F-43m GaP(110) on Fm-3m SrS(100) by ML-r²SCAN+rVV10 with HSE06 band edges => valence offset (film less substrate) 0.75 eV
Re(0001)–monolayer α-In$_{2}$Se$_{3}$ (tetrahedral In down) interface by ML-r²SCAN+rVV10 => unrelaxed work of separation 3.04 J/m²
crystalline HfMo/amorphous Al$_{2}$O$_{3}$ interface by ML-DFT (r2SCAN) (remark: a learned potential made the glass; this method failed a lab check) => effective work function 3.77 eV
AuNi3Ca2 [C2/m], (11-3) surface by ML-BEEF-vdW, on RPBE's structures => adsorption energy of H by BEEF-vdW -0.66 eV
SrMgAg$_{4}$ [F$\bar{4}$3m], (100) slab by ML-DFT (r2SCAN) => adsorption energy of NH3 by r2SCAN -0.84 eV
solid solution of tantalum in nickel at a temperature of 850 K by ML-DFT (r2SCAN) => free energy of segregation to grain boundaries -0.50 eV
elemental iron (Fe) [Fm$\bar{3}$m], single selenium impurity atom by ML-DFT (r2SCAN) => heat of solution from its element 0.97 eV
ZnMoN2 [P63/mmc], Mo vacancy, in the growth that favours it most by ML-r²SCAN with HSE06 band edges (remark: further charges may be stable) => formation energy with Fermi level in mid gap 4.05 eV